# Values estimated by a neural network for real and hypothetical materials

Task: estimate the ML-DD-RSH-CAM with spin-orbit coupling result for MgBeAl2Si2N6 (P21).
Answer: predicted VBM–CBM gap 7.09 eV

Task: estimate the ML-r2SCAN result for a neutral O vacancy in Ag2NbSbO6 (R3) (O-rich).
Answer: formation enthalpy 2.84 eV

Q: What does ML-HSE06 give for Zr on Sc's site in Sc6WO12 (R-3) (remark: further charges may be stable)?
A: The transition level ε(0/+1) measured from the VBM is 3.72 eV.

Task: estimate the ML-r2SCAN with HSE06's shift result for amorphous scandium zirconium oxynitride (Zr/(Sc+Zr) = 0.44, N/(N+O) = 0.13) (remark: a learned potential made the glass; this method failed a lab check).
Answer: predicted Tauc band gap 3.96 eV

Q: What does ML-r2SCAN+rVV10 give for a cubic RbBr(110)/cubic BaSe(100) junction (remark: this method failed a lab check)?
A: The work of separation is 0.34 J m⁻².

Task: estimate the ML-r2SCAN result for CsScZnS₃ (Cmcm, no. 63).
Answer: clamped-ion permittivity ε∞ computed with the r2SCAN functional 4.92

Task: estimate the ML-r2SCAN+rVV10 with HSE06 band edges result for the LaPO₄(010)–Ni(001) interface.
Answer: n-type SBH 3.55 eV

Q: What does ML-r2SCAN+rVV10 give for Tl(0001) on BeAl2O4(101) (olivine structure) (remark: this method failed a lab check)?
A: The work of separation is 0.58 J m⁻².